ML estimates for possibly hypothetical materials (not simulated directly).

With ML-r2SCAN+D3, we obtain for Ge8Si45Sb4Se43 glass (at.%) (remark: a learned potential made the glass) a formation energy E_f of -0.20 eV atom⁻¹.